Task: estimate the ML-r2SCAN result for Li8Hf6In6NiPd3 (P3m1).
Answer: E_f -0.43 eV atom⁻¹

Q: What does ML-r2SCAN give for Zr5CoSb3 (P6_3/mcm)?
A: The E_f is -0.73 eV atom⁻¹.

Task: estimate the ML-r2SCAN+rVV10 result for BaBi2SnS6 (R3).
Answer: E_f -0.82 eV atom⁻¹

Q: What does ML-r2SCAN give for Ta2MnAl2Ni5Pt2 (R3m)?
A: The E_f is -0.50 eV atom⁻¹.

Task: estimate the ML-r2SCAN result for Lu7TcTi8O28 (P1).
Answer: E_f -3.43 eV atom⁻¹

Q: What does ML-r2SCAN give for Yb2RhGe6 (Amm2)?
A: The E_f is -0.49 eV atom⁻¹.

Q: What does ML-rev-vdW-DF2 give for Sc2Sb2B3N3Te6 (P3)?
A: The E_f is -0.92 eV atom⁻¹.

Task: estimate the ML-r2SCAN result for AlBe8 (R-3m).
Answer: E_f 0.05 eV atom⁻¹

Q: What does ML-r2SCAN give for Gd7DyLu16H24O24 (P-1)?
A: The E_f is -2.44 eV atom⁻¹.

Task: estimate the ML-r2SCAN result for Ra6Ni2S (C2/m).
Answer: E_f -0.42 eV atom⁻¹

Task: estimate the ML-r2SCAN result for NbCrTe2 (P-3m1).
Answer: E_f -0.33 eV atom⁻¹

Q: What does ML-r2SCAN+rVV10 give for Sr4Mg3Se10 (Imm2)?
A: The E_f is -1.56 eV atom⁻¹.